These calculated values have been blurred a little, so none is exact.

Going by approximate r2SCAN meta-GGA, the segregation energy (from the interior of Si) for an interfacial S_Ge or S_Si defect in the Si0.75Ge0.25/Si(001) heterostructure (0.84×10¹⁴/cm²) (remark: the alloy is an ordered stand-in) should be -0.06 eV.
For a system consisting of the nitrogen vacancy next to carbon replacing gallium (V_N–C_Ga) in wurtzite GaN (No. 186) (remark: C_Ga–v_N can rearrange into a lower defect), the approximate r2SCAN meta-GGA lowest energy found relative to the nearest pair (charge +4, 3.74 Å apart) is 2.0 eV.
Using approximate HSE06 hybrid DFT, we find that the transition level above valence band (+2/+1) for magnesium replacing aluminum next to magnesium replacing aluminum (Mg_Al–Mg_Al) in rhombohedral LaAlO3 (remark: the host may rearrange around Mg_Al–Mg_Al(+2); the host may rearrange around Mg_Al–Mg_Al(+1)) is 0.3 eV.
What does approximate HSE06 hybrid DFT give for the segregation energy (from the interior of GaAs) of substitutional Ge on the Al or Ga site at the Al0.5Ga0.5As/GaAs(001) heterointerface (1.56×10¹⁴/cm²)? -0.10 eV.
When an amorphous Y0.33Si0.67 contact on Si (sample 4) with P in place of the Si atom at site 3 in the film (adjacent to 3 Y and 3 Si) is treated with approximate r²SCAN (Ansatz, on VASP's structure), the shift of the electron barrier is 0.09 eV.
Turning to the oxygen vacancy next to tin replacing silicon (V_O–Sn_Si) in low quartz (SiO2) (remark: the host may rearrange around Sn_Si–v_O(-2)), the approximate HSE06 hybrid DFT transition level above valence band (-1/-2) amounts to about 6.91 eV.
The approximate r2SCAN meta-GGA prediction for the partition energy (inside Ge less inside Si) of interstitial Li at the Ge/Si(001) interface (1.69×10¹⁴/cm²) is about 0.10 eV.
Using approximate r²SCAN with HSE06 band edges, we find that the hole barrier for β-Ga2O3(001) with a Ta5B6 overlayer (remark: this method failed its lab check) is 4.08 eV.
We consider Ca(111) on HfO2(101) (tetragonal zirconia structure) (remark: this method failed its lab check), for which the approximate r²SCAN+rVV10 work of separation is about 1.19 J/m².
Density functional theory with approximate r²SCAN+rVV10 with HSE06 band edges puts the conduction offset (film less substrate) for the Sr2NI(0001) [R-3m]/Ba2HfS4(110) [I4/mmm] heterointerface at 2.2 eV.
For monolayer WSSe (S side down) on an Ag(100) electrode (remark: this method failed a lab check: a barrier's change between two contacts, against spectra), the electron barrier at the approximate r²SCAN+rVV10 with HSE06 band edges level of theory is 0.59 eV.
Estimated electron barrier from the first layer into the second for the β-Ga2O3/β-Al1.25In0.25Ga0.5O3 heterojunction, pseudomorphic on β-Al0.25Ga1.75O3(010) (approximate dielectric-dependent hybrid + spin-orbit coupling): about 0.5 eV.
The approximate r2SCAN meta-GGA data give the lowest energy found relative to the nearest pair (charge -3, 3.64 Å apart) for the magnesium vacancy next to nitrogen replacing oxygen (V_Mg–N_O) in rock-salt MgO (remark: N_O–v_Mg can rearrange into a lower defect) as about -0.99 eV.
For reference, the approximate r²SCAN+rVV10 with HSE06 band edges hole barrier for monolayer ZrSe2 on NbC(100) (remark: this method failed a lab check: a barrier's change between two contacts, against spectra) is 0.82 eV.
Next is carbon replacing boron next to beryllium replacing boron (C_B–Be_B) in hexagonal BN, where approximate HSE06 hybrid DFT puts the transition level above valence band (0/-1) at 4.55 eV.
The entry for titanium replacing hafnium next to fluorine replacing oxygen (Ti_Hf–F_O) in hafnon (HfSiO4) records the approximate HSE06 hybrid DFT binding energy (positive if they attract) (between neutral defects) as 3.23 eV.
